ML estimates (not calculations).

According to ML-r2SCAN, a neutral Cu vacancy in Th4Cu3Te6S4 (space group #6) (copper-rich environment) has an energy of formation of 0.36 eV.
According to ML-r2SCAN+rVV10, the interface between thallium(0001) and Sr-terminated orthorhombic perovskite-structured strontium hafnate (010) (remark: this method failed a lab check) has a separation work of 0.57 J/m2.